Estimates for ideal, clean interfaces

Crystal & Functional & Remark & W$_{sep}$ [J/m²] \\
\hline
NiB(111) (Cmcm) on top of Mo$_{2}$N(001) (I4$_{1}$/amd) & surrogate r²SCAN+rVV10 & - & 3.36 \\
MgCu$_{2}$(110) (Fd$\bar{3}$m) on top of Pt(111) (Fm$\bar{3}$m) & surrogate r²SCAN+rVV10 & - & 3.9 \\
Hf$_{3}$Si$_{2}$(110) (P4/mbm) on top of VB(010) (Cmcm) & surrogate r²SCAN+rVV10 & - & 5.13 \\
Ga$_{2}$O$_{3}$(01$\bar{1}$2) (R$\bar{3}$c) on top of ZrO$_{2}$(110) (Fm$\bar{3}$m) & surrogate r²SCAN+rVV10 & - & 1.99 \\
HoN(100) (Fm$\bar{3}$m) on top of SiO$_{2}$(001) (I$\bar{4}$2d) & surrogate r²SCAN+rVV10 & - & 2.88 \\
Zr$_{3}$Te(110) (I$\bar{4}$) on top of Cu$_{3}$Sn(021) (Pmmn) & surrogate r²SCAN+rVV10 & - & 3.27 \\
BiOBr(001) (P4/nmm) on top of Cu$_{3}$NbSe$_{4}$(100) (P$\bar{4}$3m) & surrogate r²SCAN+rVV10 & - & 0.52 \\
CsCuO(010) (Cmcm) on top of ZrS$_{3}$(001) (P2$_{1}$/m) & surrogate r²SCAN+rVV10 & - & 0.38 \\
P4/mbm Nb3B2(100) on P-3m1 SrMg2Sb2(10-11) & surrogate r²SCAN+rVV10 & this method failed a lab check: work of separation & 1.67 \\
Nb$_{3}$B$_{4}$(001) (Immm) on top of AlGaAs$_{2}$(112) (P$\bar{4}$m2) [zincblende (110)] & surrogate r²SCAN+rVV10 & this method failed a lab check: work of separation & 2.72 \\
ZrSi(001) (Cmcm) on top of MgB$_{2}$(10$\bar{1}$0) (P6/mmm) & surrogate r²SCAN+rVV10 & - & 3.75 \\
Ta(110) on Mo2C(110) (ζ-Fe2N structure) & surrogate r²SCAN+rVV10 & this method has passed no lab check, and failed one on pairs that react & 4.7 \\
Pd$_{2}$Si(10$\bar{1}$0) (P$\bar{6}$2m) on top of LaP(100) (Fm$\bar{3}$m) & surrogate r²SCAN+rVV10 & this method failed a lab check: work of separation & 1.8 \\
LaNi$_{2}$(100) (Fd$\bar{3}$m) on top of LiOH(001) (P4/nmm) & surrogate r²SCAN+rVV10 & this method failed a lab check: work of separation & 0.83 \\
R3m MoS2(0001) on P63/mmc AgAlO2(10-10) & surrogate r²SCAN+rVV10 & - & 0.43 \\
YB$_{2}$(10$\bar{1}$0) (P6/mmm) on top of GeO$_{2}$(110) (P4$_{2}$/mnm) & surrogate r²SCAN+rVV10 & this method failed a lab check: work of separation & 2.48 \\
Ca$_{3}$VN$_{3}$(001) (Cmcm) on top of HgCdO$_{2}$(11$\bar{1}$) (C2/m) & surrogate r²SCAN+rVV10 & - & 2.6 \\
BaHCl(001) (P4/nmm) on top of BeO$_{2}$H$_{2}$(001) (P2$_{1}$2$_{1}$2$_{1}$) & surrogate r²SCAN+rVV10 & - & 0.6 \\
YZn(100) (Pm$\bar{3}$m) on top of Zr$_{5}$Te$_{6}$(11$\bar{2}$0) (P$\bar{3}$m1) & surrogate r²SCAN+rVV10 & - & 2.1 \\
P-6m2 MoP(10-10) on Pbam Ca2SnO4(101) & surrogate r²SCAN+rVV10 & this method failed a lab check: work of separation & 1.1 \\
ScB$_{12}$(110) (Fm$\bar{3}$m) on top of PbF$_{2}$(110) (Fm$\bar{3}$m) & surrogate r²SCAN+rVV10 & this method failed a lab check: work of separation & 1.43 \\
YPd$_{3}$(111) (Pm$\bar{3}$m) on top of BaNbO$_{3}$(111) (Pm$\bar{3}$m) & surrogate r²SCAN+rVV10 & - & 3.52 \\
ZrS(001) (P4/nmm) on top of SnF$_{4}$(001) (I4/mmm) & surrogate r²SCAN+rVV10 & this method failed a lab check: work of separation & 1.26 \\
RhSi(110) (P2$_{1}$3) on top of KNdTe$_{2}$(10$\bar{1}$4) (R$\bar{3}$m) & surrogate r²SCAN+rVV10 & this method failed a lab check: work of separation & 0.9 \\